# Estimates from a network trained on simulations (not simulated directly)

* NaSnIn2 in Cmcm: ML-r2SCAN meta-GGA interband ε2 at 3 eV 10.7
* Mg2Pd6As in C2/m: ML-r2SCAN meta-GGA interband ε2 at 3 eV 9.7
* orthorhombic AgCoRhCu intermetallic in Pmmm: ML-r2SCAN meta-GGA interband ε2 at 3 eV 12.1
* rhombohedral LiCaAl2Ga2Sn3 in R3m: ML-r2SCAN meta-GGA interband ε2 at 3 eV 22.1
* monoclinic silver palladium selenide Ag2PdSe3 in C2/m: ML-r2SCAN meta-GGA interband ε2 at 3 eV 6.54
* cubic radium tantalum oxide RaTaO3 in Pm-3m: ML-r2SCAN meta-GGA interband ε2 at 3 eV 0.342
* orthorhombic Ca3Ag2In9 intermetallic in Immm: ML-r2SCAN meta-GGA interband ε2 at 3 eV 13.8
* rhombohedral Hf5Ge2C3 in R-3m: ML-r2SCAN meta-GGA interband ε2 at 3 eV 13.8
* cubic Ti8Ta18Mn intermetallic in Im-3m: ML-r2SCAN meta-GGA interband ε2 at 3 eV 15.9
* monoclinic ordered Mg0.5Zn0.5Pd2 in C2/m: ML-r2SCAN meta-GGA interband ε2 at 3 eV 9.1
* cubic NbFeIrMn intermetallic in F-43m: ML-r2SCAN meta-GGA interband ε2 at 3 eV 24.4
* monoclinic BaMg3Al intermetallic in P2_1/m: ML-r2SCAN meta-GGA interband ε2 at 3 eV 8.9
* monoclinic Pd6TlBi11 intermetallic in Cm: ML-r2SCAN meta-GGA interband ε2 at 3 eV 12.6
* BaCu4Si2 in Cmmm: ML-r2SCAN meta-GGA interband ε2 at 3 eV 9.4
* rhombohedral scandium zirconium niobium nitride Sc3Zr3NbN8 in R-3m: ML-r2SCAN meta-GGA interband ε2 at 3 eV 7.23
* Ca2Mg4Be3Zn18Pt15 in P2/m: ML-r2SCAN meta-GGA interband ε2 at 3 eV 9.7